At the ML-r2SCAN+rVV10 level, AmSe3Y [Cmcm] shows an E_form of -2.03 eV/atom.
At the ML-r2SCAN level, LaO6SbSr2 [R-3] (remark: without LO-TO splitting) shows a highest Γ-point phonon frequency of 715 cm-1.
According to an ML model of the study of a defect (r2SCAN, against HSE06's band edges), a hydrogen interstitial in Ga2SeSi [I-42d] (remark: further charges may be stable) has a ΔE_f of the defect at midgap under optimal growth conditions for its formation of 1.65 eV.
According to ML-r2SCAN+rVV10, the hexagonal WS2(0001)/tetragonal InGaP2(001) [zincblende (100)] interface (remark: this method failed a lab check) has a W_sep of 0.35 J/m².
According to ML-r2SCAN+rVV10 with HSE06 band edges, P4/mmm FeNi(100) on I-42d CuGaSe2(110) (remark: this method failed a lab check) has a barrier height Φ_Bn of 0.40 eV.
According to ML-r2SCAN, lithium tetraiodogallate (LiGaI4) [I-4] has an E_form of -0.87 eV/atom.
According to ML-r2SCAN+U+rVV10, F3Te [P-1] has a shear elastic modulus of 12.2 GPa.
At the ML-r2SCAN+rVV10 with HSE06 band edges level, P21/m Nb2Se3(10-1) on F-43m GaN(110) (remark: this method failed a lab check) shows a barrier height Φ_Bn of 1.35 eV.